# Values estimated by a neural network for real and hypothetical materials (not simulated directly)

compound; symmetry; functional; result
LiSc₅In₄N₉ (112̄0); P3, No. 143; ML-RPBE; DFT-RPBE adsorption energy E_ads of O -0.1 eV
C₉H₁₀N₄O₃ (113); P1̄, No. 2; an ML model of the study of adsorption in HSE06+D4 (starting from r2SCAN's structures); adsorption energy of fluorine from HSE06 with the D4 dispersion correction 0.8 eV
HgY₃₉Bi₃₉O (010); Cmmm, No. 65; ML-RPBE; DFT-RPBE adsorption energy E_ads of O -0.8 eV
Nb₃V₂B₆ (151); Cmmm, No. 65; ML-RPBE; energy of adsorption of OH (GGA-RPBE) -1.3 eV